* Sc3As4 (R3m): ML-vdW-DF3-opt2 formation energy -1.08 eV per atom
* MgCd2Se3 (100) surface (Imm2), from the bulk band edges: ML-HSE06 ionization energy 6.51 eV